SnFe (P213), (210) surface / an ML model of the study of adsorption in HSE06 (starting from r2SCAN's structures) / HSE06 adsorption energy of H -0.41 eV
orthorhombic TiNi6Al5 (001) surface (Immm, orthorhombic) / ML-RPBE / E_ad of H using RPBE -0.40 eV
tetragonal Ti5Al11 (114) surface (P4mm, tetragonal) / ML-r2SCAN / ΔE_CO* (r2SCAN) -2.30 eV
hexagonal Zr5SiSb3 (10-10) surface (P63/mcm, hexagonal) / an ML model of the study of adsorption in HSE06 (starting from r2SCAN's structures) / HSE06 adsorption energy of H -1.09 eV
LaCuZn (P-62m), (11-21) surface / an ML model of the study of adsorption in HSE06 (starting from r2SCAN's structures) / COOH adsorption energy (HSE06) -1.97 eV
trigonal Al2Ga4O9 (11-20) surface (P-3c1, trigonal) / ML-r2SCAN / ΔE_H* (r2SCAN) -0.33 eV
Ir5SiAs (P4/mmm), (101) surface / an ML model of the study of adsorption in HSE06+D4 (starting from r2SCAN's structures) / ΔE_ads of H (HSE06-D4) -0.85 eV
Ti13Ta3N16 (Pm-3m), (210) surface / ML-RPBE / adsorption energy of COOH calculated with the RPBE functional -1.47 eV
orthorhombic Ta6VSi2B8W9 (100) surface (Pmmn, orthorhombic) / ML-RPBE / E_ad of O using RPBE -1.58 eV
hexagonal Ti3Nb3ZnPt (0001) surface (P63/mmc, hexagonal) / ML-RPBE / E_ad of Cl using RPBE -2.43 eV
cubic PdPbBi (210) surface (P213, cubic) / ML-r2SCAN / ΔE_CO* (r2SCAN) -0.80 eV
triclinic Cr2Ir7Si3 (112) surface (P-1, triclinic) / ML-RPBE / adsorption energy of OOH calculated with the RPBE functional 2.97 eV
tetragonal ThNiSi (112) surface (I41md, tetragonal) / ML-RPBE / E_ad of H using RPBE -0.70 eV
tetragonal ordered Cd0.5Hg0.5Se (102) surface (I-42d, tetragonal) / an ML model of the study of adsorption in HSE06 (starting from r2SCAN+rVV10's structures) / HSE06 adsorption energy of S 1.03 eV
cubic Ir2BeGe (211) surface (Fm-3m, cubic) / an ML model of the study of adsorption in HSE06 (starting from r2SCAN's structures) / HSE06 adsorption energy of F -0.78 eV
HfPd4Si3 (P4/mmm), (001) surface / ML-RPBE / adsorption energy of CH3 calculated with the RPBE functional 0.40 eV
tetragonal YMg2Pt2 (110) surface (I4/mmm, tetragonal) / ML-r2SCAN / ΔE_H* (r2SCAN) -0.55 eV
monoclinic Ag2HgSiTe2Se2 (100) surface (C2, monoclinic) / an ML model of the study of adsorption in HSE06+D4 (starting from r2SCAN+rVV10's structures) / ΔE_ads of H (HSE06-D4) 0.99 eV
spinel Ni2GeO4 (111) surface / ML-RPBE / E_ad of N using RPBE 1.58 eV
orthorhombic CaCrSn (101) surface (Pnma, orthorhombic) / an ML model of the study of adsorption in HSE06+D4 (starting from r2SCAN's structures) / ΔE_ads of H (HSE06-D4) -0.72 eV
tetragonal Si5Se4 (110) surface (I4/m, tetragonal) / ML-RPBE / E_ad of H using RPBE 0.10 eV
orthorhombic SrLaAuS3 (100) surface (Cmcm, orthorhombic) / ML-r2SCAN / ΔE_CO* (r2SCAN) -0.56 eV
Ta3Fe3Co3Ir (Pm), (001) surface / ML-RPBE / E_ad of H using RPBE -0.67 eV
tetragonal Co2Be2Ge (001) surface (I4/mmm, tetragonal) / an ML model of the study of adsorption in HSE06+D4 (starting from r2SCAN's structures) / ΔE_ads of F (HSE06-D4) -0.73 eV